# Machine-learning estimates for materials that may not exist (not simulated directly)

With ML-r²SCAN+rVV10 with HSE06 band edges, we obtain for LiF(100)/PtP₂(110) a hole barrier from LiF into PtP₂ of -4.29 eV.